compound	symmetry	case	theory	remark	result
Zr6Ti2GeC4	Pca21	-	ML-GGA-PBEsol	-	bulk modulus 159 GPa
crystalline NbZrN2 gate electrode on a-Al2O3	-	-	ML-r²SCAN	a learned potential made the glass; this method failed a lab check	effective work function 4.08 eV
Ta2Si contact on CdZnTe2(110)	-	-	ML-r2SCAN with HSE06 band edges	this method failed a lab check	electron barrier 0.44 eV
Rb4KBr5	Immm	-	ML-r2SCAN+rVV10	-	mean electron effective mass 0.38 m_e
Ge(SeO3)2	P21/c	As on Ge's site	ML-r2SCAN with HSE06 band edges	further charges may be stable	transition level above valence band (0/-1) 3.89 eV
CuMn(CO3)2	P21/c	-	ML-HSE	-	estimated band gap 2.71 eV
tetragonal CuGaSe2(110) grown on cubic LiCl(100)	-	-	ML-r2SCAN+rVV10 with HSE06 band edges	-	valence offset (film less substrate) 3.07 eV
Na2LiGeTe3	P21/c	-	ML-r2SCAN+rVV10	-	formation energy -0.78 eV/atom